CaRu₂Zn₂B [P4/mmm] by ML-r2SCAN -> shear modulus 68 GPa